Properties predicted by machine learning for known or invented materials (not first-principles results):

Compound  Space group  Method  Intraband plasma frequency [eV]
Sn₂₄P₁₅Pt₆S₇  P3̄1m, No. 162  ML-r2SCAN  2.01
barium scandium silicide (Ba₂ScSi₂)  C2/c, No. 15  ML-r2SCAN  1.31